Estimated by a model fitted to DFT

| Formula | Symmetry | Case | Theory | Remark | Result |
|---|---|---|---|---|---|
| 4H-SiC | - | vacancy on the Si site next to interstitial Fe | ML-predicted HSE06 | shallow levels aren't counted | thermodynamic -1/-2 level above the valence band 2.25 eV |
| monoclinic HfO2 | P21/c | Li substituting for Hf paired with a Sr atom occupying a Hf site | ML-predicted HSE06 | shallow levels aren't counted | ε(-3/-5) referenced to the valence band edge 2.66 eV |